These calculated values have been blurred a little, so none is exact

At the approximate HSE06 level, C on O's site next to Ca on Hf's site in monoclinic HfO2 (space group P21/c) shows an association energy for C_O(-1) + Ca_Hf(-2) → C_O–Ca_Hf(-3) of -0.58 eV.